Machine-learning estimates, not calculations

tetragonal WSi₂(001)/rhombohedral Bi₂Te₂Se(0001) interface / ML-estimated r2SCAN+rVV10 (remark: this method failed a lab check: work of separation) / ideal work of separation 0.5 J/m2
cubic CuBr(110)/tetragonal ZnSiAs₂(110) interface / ML-estimated r2SCAN+rVV10 / ideal work of separation 0.9 J/m2
tetragonal MnAl(001)/orthorhombic AlInN₂(100) [wurtzite (11-20)] interface / ML-estimated r2SCAN+rVV10 (remark: this method failed a lab check: work of separation) / ideal work of separation 2.7 J/m2
cubic PtSn₂(110)/cubic Nb₃Sn(110) interface / ML-estimated r2SCAN+rVV10 / ideal work of separation 3 J/m2
Be(0001) on CoSi(110) (FeSi structure) / ML-estimated r2SCAN+rVV10 (remark: this method has passed no lab check, and failed one on pairs that react) / ideal work of separation 2.5 J/m2
cubic La(100)/tetragonal WO₃(001) interface / ML-estimated r2SCAN+rVV10 (remark: this method failed a lab check: work of separation) / ideal work of separation 4.2 J/m2
cubic NbC(100)/hexagonal ZnO(10-10) interface / ML-estimated r2SCAN+rVV10 (remark: this method failed a lab check: work of separation) / ideal work of separation 1.4 J/m2
Pd₂Si(11−21) (Fe2P structure) with a Pb(001) overlayer / ML-estimated r2SCAN+rVV10 (remark: this method has passed no lab check, and failed one on pairs that react) / ideal work of separation 1.5 J/m2
orthorhombic Pt₂Ge₃(100)/rhombohedral InSe(0001) interface / ML-estimated r2SCAN+rVV10 (remark: this method failed a lab check: work of separation) / ideal work of separation 0.8 J/m2
Cmcm LaRh(001) on Fm-3m Pt(100) / ML-estimated r2SCAN+rVV10 / ideal work of separation 4 J/m2
BaF₂(110) (fluorite structure) with a La(111) overlayer / ML-estimated r2SCAN+rVV10 (remark: this method failed a lab check: a work of adhesion's change between two substrates) / ideal work of separation 0.7 J/m2
cubic YIr₂(100)/L12 ScRh₃(110) interface / ML-estimated r2SCAN+rVV10 / ideal work of separation 4 J/m2
anti-ThCr2Si2-type Gd₂BiO₂(001)/cubic TiN(100) interface / ML-estimated r2SCAN+rVV10 / ideal work of separation 2 J/m2
hexagonal Zr₅Si₃(10-10)/cubic SrO(100) interface / ML-estimated r2SCAN+rVV10 (remark: this method failed a lab check: work of separation) / ideal work of separation 1.3 J/m2
CsCl-type TbZn(100)/hexagonal MoN(10-10) interface / ML-estimated r2SCAN+rVV10 / ideal work of separation 3.7 J/m2
tetragonal Ti₄O₅(100)/tetragonal SnF₄(001) interface / ML-estimated r2SCAN+rVV10 (remark: this method failed a lab check: work of separation) / ideal work of separation 2.9 J/m2
fcc Ni(110)/β-YSF(0001) interface / ML-estimated r2SCAN+rVV10 (remark: this method failed a lab check: work of separation) / ideal work of separation 0.9 J/m2
P-3m1 ZrSe2(0001) on P-6m2 GaSe(0001) / ML-estimated r2SCAN+rVV10 / ideal work of separation 0.3 J/m2
fcc Al(100)/hexagonal Ru(10-11) interface / ML-estimated r2SCAN+rVV10 / ideal work of separation 4.8 J/m2
monoclinic Lu₂WO₆(001)/δ-UO₃(110) interface / ML-estimated r2SCAN+rVV10 / ideal work of separation 1.7 J/m2
hexagonal TiSe(10-10)/cubic Nb₃Al₂C(100) interface / ML-estimated r2SCAN+rVV10 / ideal work of separation 2.5 J/m2
R-3 CaSnO3(10-14) on P4/nmm WO3(001) / ML-estimated r2SCAN+rVV10 / ideal work of separation 0.8 J/m2
P4/mmm BaNb4O6(001) on I4/mcm TiSb2(110) / ML-estimated r2SCAN+rVV10 / ideal work of separation 1.1 J/m2
rhombohedral NiCl₂(0001)/cuprite Cu₂O(110) interface / ML-estimated r2SCAN+rVV10 / ideal work of separation 0.5 J/m2
AlB2-type YbSi₂(10-11)/fcc Ag(111) interface / ML-estimated r2SCAN+rVV10 / ideal work of separation 1.7 J/m2
anti-ThCr2Si2-type Gd₂BiO₂(103)/orthorhombic Ta₅B₆(010) interface / ML-estimated r2SCAN+rVV10 / ideal work of separation 2 J/m2
Mg-terminated MgB₂(0001) (aluminium diboride structure) with a NiAl(110) overlayer / ML-estimated r2SCAN+rVV10 (remark: this method has passed no lab check, and failed one on pairs that react) / ideal work of separation 2.6 J/m2
monoclinic CoGe(110)/trigonal Ac₂O₃(0001) interface / ML-estimated r2SCAN+rVV10 (remark: this method failed a lab check: work of separation) / ideal work of separation 1.3 J/m2
cubic Ba₃SnO(111)/cubic YH₂(111) interface / ML-estimated r2SCAN+rVV10 / ideal work of separation 1.4 J/m2
MgB₂(10−11) (aluminium diboride structure) with a Cr(110) overlayer / ML-estimated r2SCAN+rVV10 (remark: this method has passed no lab check, and failed one on pairs that react) / ideal work of separation 4 J/m2
hexagonal WB₂(0001)/hexagonal BeO(0001)B interface / ML-estimated r2SCAN+rVV10 (remark: this method failed a lab check: work of separation) / ideal work of separation 1.5 J/m2
cubic YPd₃(111)/rhombohedral SnSb₂Te₄(0001) interface / ML-estimated r2SCAN+rVV10 (remark: this method failed a lab check: work of separation) / ideal work of separation 1.4 J/m2